Rough figures, taken from calculations and perturbed at random

Within approximate HSE06, B_i(-1) in HfSiO4 (zircon-type) is found to have a migration barrier (along [0 1 0]) of 0.86 eV. Within approximate HSE06, the +2 state of Si on interstitial sites in GaAs (zinc-blende) is found to have a long-range migration barrier (in all three dimensions) of 1.26 eV.